A fitted model's guesses for possibly hypothetical materials.

We ran ML-r2SCAN+rVV10 on the tetragonal BaZrN₂ (001)/tetragonal CdSiAs₂ (110) interface (remark: this method failed a lab check) and found that its work of separation (WoS) is 0.6 J/m2. We ran ML-HSE06 + SOC on the In₀.₈₁₂₅Ga₀.₁₈₇₅As₀.₈₇₅Sb₀.₁₂₅/CdS₀.₆₂₅Se₀.₃₁₂₅Te₀.₀₆₂₅ heterojunction on a (001) GaSb substrate (remark: this method failed a lab check) and found that its conduction band offset (second layer relative to the first layer) is 0.4 eV. When Cd3B2Se6 (C2/m) is calculated with ML-r2SCAN+rVV10 (remark: without LO-TO splitting), the maximum zone-center phonon frequency (no LO-TO splitting) is 770 1/cm. When ML α-In₂Se₃ (tetrahedral In down) on a Cd (101̄0) electrode is calculated with ML-r2SCAN+rVV10, the work of adhesion W_adh for rigid separation is 0.3 J/m2. We ran ML-r2SCAN+rVV10 with HSE06 band edges on tetragonal CdZnTe₂ (100) [zincblende (110)] on TiO₂ (110) [P4₂/mnm], fit 2 and found that its valence band offset (film relative to the substrate) is 2.7 eV. When a-Si0.55La0.45O0.779N0.664 is calculated with ML-r2SCAN+rVV10 (remark: a learned potential made the glass), the E is 102 GPa. When orthorhombic Si₄Ni₅Sn₃O₁₉ (Aea2, #41) is calculated with ML-r2SCAN+U, the electron effective mass m* is 0.5 m0. When Mg2(O2)Cl2 (P-3m1) is calculated with ML-r2SCAN+rVV10, the electron effective mass m* is 1.2 m0.